# Estimates from a network trained on simulations for materials that may not exist (not calculations)

[ML-r²SCAN] TiDy₄Zn₅ in P4/mmm, No. 123: Poisson ratio = 0.271